Estimated by a model fitted to DFT

{"compound": "bixbyite In2O3", "system": "single Si atom replacing In and the Na-on-In substitution on neighbouring sites", "method": "ML-estimated HSE06", "binding energy for all-neutral constituents [eV]": 2.94}
{"compound": "hexagonal La2O3", "space_group": "P-3m1", "system": "Te_O-Ti_La pair", "method": "surrogate HSE06", "binding energy of the +5 complex [eV]": 1.02}